ML estimates for known or invented materials.

Crystal	Theory	Remark	Result
TaNi$_{3}$ (001) [Pmmn]/terbium oxytelluride (101) [I4/mmm] contact, coincidence cell 4	ML-r2SCAN+rVV10 with HSE06 band edges	this method failed a lab check; 4f levels left out	electron barrier 0.73 eV
amorphous Ta36Hf29Al24Zr11 oxide	ML-r2SCAN with HSE06's shift	a learned potential made the glass; this method failed a lab check	predicted Tauc gap 4.91 eV